| Formula | Symmetry | System | Theory | Remark | Result |
|---|---|---|---|---|---|
| RbUOCl4 | C2/m, #12 | - | ML-r2SCAN+rVV10 | - | effective mass of holes 43 m_0 |
| Hf7ZrO16 | P1 | N on O's site | ML-hybrid DFT (HSE06) | further charges may be stable | (0/−) thermodynamic transition level above the valence band edge 1.92 eV |
| Tl3VSe2S2 | Fmm2, #42 | at 300 K | ML-r2SCAN+rVV10 | - | isotopically pure lattice thermal conductivity 0.313 W/(m K) |
| P42/mnm IrO2(101) on I4/mcm Ta2Ni(211) | - | - | ML-r2SCAN+rVV10 | this method failed a lab check | work of separation (WoS) 5.64 J m⁻² |
| AlO | Pnnm | - | ML-PBEsol+U | - | ε_inf 3.91 |
| LaBeMn | Imma | - | ML-DFT (r2SCAN) | - | bulk modulus 50.0 GPa |
| RbCuZrSe2S | Cmcm, #63 | - | ML-DFT (r2SCAN) | - | bulk modulus 40.3 GPa |
| Zr36SiO36 | Cm, #8 | neutral O-site vacancy (VO), O-rich | ML-DFT (r2SCAN) | - | E_f 4.68 eV |